Rough figures, taken from calculations and perturbed at random.

Here the minimum energy found with respect to the nearest pair for charge +2 and defect–defect distance 5.67 Å for the Si(Ga)-Si(Ga) associate in gallium arsenide is given by approximate r2SCAN as 0.0 eV.
The approximate r2SCAN result for the minimum energy found with respect to the nearest pair for charge -4 and defect–defect distance 4.86 Å of the V(In)-Li(Zn) associate in monoclinic IGZO (P2/m, long-range-ordered alloy) (remark: Li_Zn–v_In(-4) may not be converged; Li_Zn–v_In can rearrange into a lower defect) is -0.39 eV.
For the minimum energy found with respect to the nearest pair for charge 0 and defect–defect distance 3.74 Å of C on N's site next to Ge on Ga's site in wurtzite GaN (P63mc), approximate r2SCAN yields about 0.8 eV.
Density functional theory with approximate r2SCAN puts the minimum energy found with respect to the nearest pair for charge +2 and defect–defect distance 5.68 Å for the Sb(Ge)-As(Ge) associate in germanium at -0.2 eV.
Turning to the F(O)-F(O) associate in rhombohedral lanthanum aluminate, the approximate r2SCAN minimum energy found with respect to the nearest pair for charge +2 and defect–defect distance 5.36 Å amounts to about 0.2 eV.
For the V(O)-F(O) associate in magnesium oxide, we find the approximate r2SCAN minimum energy found with respect to the nearest pair for charge +3 and defect–defect distance 4.21 Å to be -0.02 eV.
Next is the O(S)-C(S) associate in 2H-tungsten disulfide (P63/mmc), where approximate r2SCAN puts the minimum energy found with respect to the nearest pair for charge -2 and defect–defect distance 4.74 Å at about 0.0 eV.
Density functional theory with approximate r2SCAN puts the minimum energy found with respect to the nearest pair for charge +1 and defect–defect distance 4.52 Å for the Ge(Si)-As(Si) associate in silicon at about -0.05 eV.
Based on approximate r2SCAN, the minimum energy found with respect to the nearest pair for charge +1 and defect–defect distance 4.24 Å for Y on Ti's site next to a vacancy of O in anatase TiO2 (I41/amd) (remark: Y_Ti–v_O(+1) is lower with its parts further apart) is estimated at about 0.03 eV.
Within the approximate r2SCAN approximation, the minimum energy found with respect to the nearest pair for charge -2 and defect–defect distance 5.08 Å for the Ti(Mo)-O(S) associate in molybdenite (molybdenum disulfide) (P63/mmc) takes the value about 0.28 eV.
For the minimum energy found with respect to the nearest pair for charge -2 and defect–defect distance 4.92 Å for the Y(Hf)-N(O) associate in monoclinic hafnium oxide, the approximate r2SCAN value is about -0.4 eV.
The approximate r2SCAN minimum energy found with respect to the nearest pair for charge +3 and defect–defect distance 4.03 Å for Zr on In's site next to a vacancy of O in bixbyite In2O3 (Ia-3) is about -0.44 eV.
